* crystalline Hf3WC4 on top of amorphous HfO2, with 7 O/nm² at the interface: ML-r²SCAN (remark: a learned potential made the glass; this method failed a lab check) eWF 3.81 eV
* IrSr on top of amorphous SiO2: ML-r²SCAN (remark: a learned potential made the glass; this method failed a lab check) eWF 2.92 eV
* crystalline Ru3NbN4 on top of amorphous Al2O3: ML-r²SCAN (remark: a learned potential made the glass; this method failed a lab check) eWF 4.09 eV
* ZnW on amorphous SiO2: ML-r²SCAN (remark: a learned potential made the glass; this method failed a lab check) eWF 4.01 eV
* crystalline Mo3VN4 on amorphous ZrO2: ML-r²SCAN (remark: a learned potential made the glass; this method failed a lab check) eWF 3.85 eV
* crystalline CdZrGa2 on top of amorphous HfSiO4: ML-r²SCAN (remark: a learned potential made the glass; this method failed a lab check) eWF 4.09 eV
* In3Sc on amorphous SiO2: ML-r²SCAN (remark: a learned potential made the glass; this method failed a lab check) eWF 3.94 eV
* Ca3Zn on amorphous Al2O3: ML-r²SCAN (remark: a learned potential made the glass; this method failed a lab check) eWF 3.27 eV
* Sc3Ca on top of amorphous HfSiO4: ML-r²SCAN (remark: a learned potential made the glass; this method failed a lab check) eWF 3.62 eV
* Ag3Ir on top of amorphous Al2O3, with 2 O/nm² at the interface: ML-r²SCAN (remark: a learned potential made the glass; this method failed a lab check) eWF 5.01 eV
* crystalline W3Ag on top of amorphous ZrO2, with 4.5 O/nm² at the interface: ML-r²SCAN (remark: a learned potential made the glass; this method failed a lab check) eWF 4.29 eV
* largely disordered Sr3Nb on amorphous SiO2: ML-r²SCAN (remark: a learned potential made the glass; this method failed a lab check) eWF 2.86 eV
* largely disordered LuTi on amorphous Al2O3: ML-r²SCAN (remark: a learned potential made the glass; this method failed a lab check) eWF 3.29 eV
* crystalline Mo3VC4 on top of amorphous HfO2, with 2 O/nm² at the interface: ML-r²SCAN (remark: a learned potential made the glass; this method failed a lab check) eWF 4.18 eV
* crystalline Ir3TaN4 on amorphous Al2O3: ML-r²SCAN (remark: a learned potential made the glass; this method failed a lab check) eWF 5.00 eV
* crystalline AgIr on top of amorphous HfO2: ML-r²SCAN (remark: a learned potential made the glass; this method failed a lab check) eWF 4.64 eV
* crystalline Mo3AlC4 on top of amorphous ZrO2: ML-r²SCAN (remark: a learned potential made the glass; this method failed a lab check) eWF 3.92 eV
* crystalline TcV on top of amorphous ZrO2, with 4.5 O/nm² at the interface: ML-r²SCAN (remark: a learned potential made the glass; this method failed a lab check) eWF 4.12 eV
* Ti on top of amorphous ZrO2: ML-r²SCAN (remark: a learned potential made the glass; this method failed a lab check) eWF 3.73 eV
* largely disordered La3Mg on top of amorphous ZrO2: ML-r²SCAN (remark: a learned potential made the glass; this method failed a lab check) eWF 3.52 eV
* Ru3W on top of amorphous SiO2: ML-r²SCAN (remark: a learned potential made the glass; this method failed a lab check) eWF 4.30 eV
* crystalline Ga3Ni on top of amorphous HfO2, with 4.5 O/nm² at the interface: ML-r²SCAN (remark: a learned potential made the glass; this method failed a lab check) eWF 4.46 eV
* crystalline VWC2 on top of amorphous HfO2, with 2 O/nm² at the interface: ML-r²SCAN (remark: a learned potential made the glass; this method failed a lab check) eWF 5.12 eV
* Sn3Ir on top of amorphous ZrO2: ML-r²SCAN (remark: a learned potential made the glass; this method failed a lab check) eWF 4.23 eV
* crystalline TiWN2 on top of amorphous HfSiO4: ML-r²SCAN (remark: a learned potential made the glass; this method failed a lab check) eWF 3.97 eV
* CrZr on top of amorphous HfSiO4: ML-r²SCAN (remark: a learned potential made the glass; this method failed a lab check) eWF 3.89 eV
* largely disordered Al3Ru on top of amorphous ZrO2, with 4.5 O/nm² at the interface: ML-r²SCAN (remark: a learned potential made the glass; this method failed a lab check) eWF 3.61 eV
* crystalline TiAlN2 on top of amorphous ZrO2, with 2 O/nm² at the interface: ML-r²SCAN (remark: a learned potential made the glass; this method failed a lab check) eWF 3.81 eV
* largely disordered Pt3Zn on amorphous ZrO2: ML-r²SCAN (remark: a learned potential made the glass; this method failed a lab check) eWF 4.92 eV
* crystalline Mo3HfC4 on top of amorphous ZrO2: ML-r²SCAN (remark: a learned potential made the glass; this method failed a lab check) eWF 4.10 eV
* AgMo on top of amorphous ZrO2: ML-r²SCAN (remark: a learned potential made the glass; this method failed a lab check) eWF 3.94 eV
* Pb3Ca on top of amorphous Al2O3, with 4.5 O/nm² at the interface: ML-r²SCAN (remark: a learned potential made the glass; this method failed a lab check) eWF 4.36 eV